# ML estimates

At the ML-HSE06 + SOC level, the junction between Hg$_{0.6875}$Zn$_{0.1875}$Mg$_{0.125}$S$_{0.0625}$Te$_{0.9375}$ and CdSTe (Te content 75%) on CdTe(001) (remark: this method failed a lab check) shows a conduction band offset E$_c$(second layer) − E$_c$(first layer) of 0.46 eV.
According to ML-r²SCAN+rVV10, melt-quenched amorphous B$_{20}$C$_{74}$N$_6$ (ρ = 2.802 g/cm³) (remark: a learned potential made the glass) has a Young's modulus of elasticity of 487 GPa.
At the ML-r²SCAN+rVV10 level, melt-quenched amorphous Bi$_{0.42}$B$_{0.31}$Ti$_{0.27}$O$_{1.635}$ (remark: a learned potential made the glass) shows a density of 6.12 g/cm3.
According to ML-HSE06, amorphous Ti52Si36Y7Sr5 oxide (remark: a learned potential made the glass) has an estimated band gap including tail states of 4.35 eV.